Estimated by a model fitted to DFT

Calculations on SnO (001) (P4/nmm) on top of LaN (100) (Fm$\bar{3}$m) with ML-r2SCAN+rVV10 yield a separation work of 0.73 J m⁻².

With ML-r2SCAN+rVV10, we obtain for Cs (110) (Im$\bar{3}$m) on top of Ca$_3$BiN (110) (Pm$\bar{3}$m) (remark: this method failed a lab check: work of separation) a separation work of 0.3 J m⁻².

Calculations on RuB$_2$ (001) (Pmmn) on top of CuGaSe$_2$ (101) (I$\bar{4}$2d) with ML-r2SCAN+rVV10 (remark: this method failed a lab check: work of separation) yield a separation work of 1.99 J m⁻².

With ML-r2SCAN+rVV10, we obtain for ZrMo$_2$ (100) (Fd$\bar{3}$m) on top of CaI$_2$ (0001) (P$\bar{3}$m1) (remark: this method failed a lab check: work of separation) a separation work of 0.54 J m⁻².

Calculations on YGe (111) (Cmcm) on top of Fe (110) (Im$\bar{3}$m) with ML-r2SCAN+rVV10 yield a separation work of 2.85 J m⁻².

With ML-r2SCAN+rVV10, we obtain for Pb (111) (Fm$\bar{3}$m) on top of ZrB$_2$ (10$\bar{1}$1) (P6/mmm) a separation work of 1.73 J m⁻².

Calculations on Na$_2$Se (110) (Fm$\bar{3}$m) on top of ScF$_3$ (110) (Pm$\bar{3}$m) with ML-r2SCAN+rVV10 yield a separation work of 0.88 J m⁻².

With ML-r2SCAN+rVV10, we obtain for Cmce Ga(111) on P6322 Ni3N(10-11) a separation work of 4.14 J m⁻².

With ML-r2SCAN+rVV10, we obtain for Th (111) (Fm$\bar{3}$m) on top of Lu$_2$WO$_6$ (001) (P2/c) (remark: this method failed a lab check: work of separation) a separation work of 2.67 J m⁻².

With ML-r2SCAN+rVV10, we obtain for LaSn$_3$ (110) (Pm$\bar{3}$m) on top of Sc$_5$Ge$_3$ (10$\bar{1}$0) (P6$_3$/mcm) a separation work of 2.11 J m⁻².

Calculations on Pm-3m RuAl(110) on P4/nmm BaHI(001) with ML-r2SCAN+rVV10 (remark: this method failed a lab check: work of separation) yield a separation work of 0.6 J m⁻².

With ML-r2SCAN+rVV10, we obtain for Fd-3m LiGa(100) on C2/m Ga4GeO8(20-1) (remark: this method failed a lab check: work of separation) a separation work of 0.88 J m⁻².